formula & space group & system & theory & remark & result \\
\hline
Pr3Al6Si2Ni2 & I41/a & - & ML-r²SCAN & - & formation energy per atom -0.62 eV atom⁻¹ \\
CsAs2CN3H6I6 & R3 & - & ML-r2SCAN+rVV10 & - & formation energy per atom -0.44 eV atom⁻¹ \\
a-Hf0.45La0.28Si0.27OxNy (N/(N+O) = 0.22) & - & - & ML-r2SCAN with HSE06's shift & a learned potential made the glass; this method failed a lab check & predicted Tauc band gap 4.19 eV \\
B3O3F3 & R-3c & (12-32) surface & ML-r²SCAN & - & γ_surf 0.19 J/m^2 \\
CoIn2 & Fddd & - & ML-r²SCAN & - & formation energy per atom 0.09 eV atom⁻¹ \\
Tl(10-10)/ML WS2 & - & - & ML-r2SCAN+rVV10 & - & work per unit area to rigidly separate the interface 0.40 J/m^2 \\
amorphous Hf0.9Zr0.1O2 on Si & - & - & ML-r2SCAN with hybrid band edges & a learned potential made the glass; this method failed a lab check & electron injection barrier 1.48 eV \\
Ge3Sb2O9 & P63/m & - & ML-r²SCAN & without LO-TO splitting & maximum zone-center phonon frequency (no LO-TO splitting) 926 1/cm \\